Machine-learning estimates, not calculations

crystal	method	ideal work of separation (W_sep) [J/m²]
P42/mnm IrO2(110) on I4/mcm Hf2Si(101)	estimated r²SCAN+rVV10	4.92
cubic VN (100) with an α-Al (111) overlayer	estimated r²SCAN+rVV10	1.32